ML-r2SCAN+rVV10 predicts that a (311)-oriented Ba4ZnSn2Sb3 surface in F-43m, #216 has a vacuum work function of 3.08 eV. ML-r2SCAN+rVV10 gives the (110) surface of Ti4GeTe4 in Pbam a vacuum work function of 4.83 eV. ML-DFT (r2SCAN) gives a (11-1)-oriented Mg8RuAg2 surface in C2/m, #12 a vacuum work function of 3.43 eV. ML-DFT (r2SCAN) predicts that a (22-1)-oriented HfTi5N6 surface in Cm, #8 has a vacuum work function of 2.61 eV. ML-DFT (r2SCAN) predicts that a (001)-oriented Y2Ir surface in Pnma, #62 has a vacuum work function of 2.83 eV. ML-r2SCAN+rVV10 gives a (111)-oriented Sr5LaSe6 surface in Cc, #9 a vacuum work function of 2.44 eV. ML-DFT (r2SCAN) gives a (001)-oriented Sr3Au4In4 surface in Immm, #71 a vacuum work function of 3.37 eV. ML-r2SCAN+rVV10 predicts that a (10-11)-oriented Zr2CTe surface in R-3m, #166 has a vacuum work function of 3.96 eV.